Machine-learning estimates, not calculations

At the ML-predicted HSE06 hybrid DFT level, a complex of silicon on the hafnium site and a cobalt interstitial (Si_{Hf}–Co_{i}) in monoclinic HfO2 (remark: shallow levels aren't counted) shows a triple acceptor level (3-/2-) above Ev of 5.47 eV.
At the surrogate HSE06 hybrid DFT level, Ga_{i} migration in diamond-cubic C [Fd-3m, No. 227] (charge state +3) shows a migration barrier of 2.33 eV.
According to ML-predicted r2SCAN meta-GGA, I_{i} migration in rutile SnO2 [P4_2/mnm, No. 136] (charge state +1) has a migration barrier of 0.58 eV.
According to estimated HSE06 hybrid DFT, a complex of antisite aluminum on the nitrogen sublattice and indium on the aluminum site (Al_{N}–In_{Al}) in wurtzite AlN [P6_3mc, No. 186] (remark: shallow levels aren't counted) has an acceptor level (-/0) below Ec of 1.61 eV.
According to ML-estimated HSE06 hybrid DFT, Au on Si's site next to Zn on Si's site in diamond cubic Si [Fd-3m] has an Eb (positive = bound) for Fermi level at the valence band maximum of 1.62 eV.
According to ML-estimated r2SCAN meta-GGA, Sc_{i} migration in orthorhombic Si2N2O [Cmc2_1, No. 36] (charge state +1) has a migration barrier of 0.78 eV.
At the ML-estimated HSE06 hybrid DFT level, a complex of calcium on the zirconium site and magnesium on the hafnium site (Ca_{Zr}–Mg_{Hf}) in ordered Hf0.5Zr0.5O2 [Pc, No. 7] (ordered alloy) shows an Eb (positive = bound) for Ca_{Zr}^0 + Mg_{Hf}^2- ⇌ (Ca_{Zr}-Mg_{Hf})^2- of 0.82 eV.
At the ML-predicted HSE06 hybrid DFT level, Mg on Si's site next to interstitial Cr in 4H-SiC [P63mc] (remark: shallow levels aren't counted) shows an acceptor level (-/0) below Ec of 1.08 eV.
At the ML-HSE06 hybrid DFT level, a complex of arsenic on the zinc site and fluorine on the oxygen site (As_{Zn}–F_{O}) in wurtzite ZnO [P6_3mc, No. 186] shows an Eb (positive = bound) for As_{Zn}^3+ + F_{O}^+ ⇌ (As_{Zn}-F_{O})^4+ of -1.65 eV.
At the ML-predicted HSE06 hybrid DFT level, a complex of germanium on the magnesium site and a lithium interstitial (Ge_{Mg}–Li_{i}) in B1 MgO shows an Eb (positive = bound) for Ge_{Mg}^2- + Li_{i}^+ ⇌ (Ge_{Mg}-Li_{i})^- of 1.47 eV.
According to estimated HSE06 hybrid DFT, a complex of copper on the gallium site and tin on the gallium site (Cu_{Ga}–Sn_{Ga}) in wurtzite GaN [P6_3mc, No. 186] has an Eb (positive = bound) for Cu_{Ga}^0 + Sn_{Ga}^+ ⇌ (Cu_{Ga}-Sn_{Ga})^+ of 0.12 eV.
According to ML-estimated r2SCAN meta-GGA, migration of the I_{Ge}–Va_{Ge} pair in diamond-cubic Ge [Fd-3m, No. 227] (charge state -1) has a migration barrier of 1.45 eV.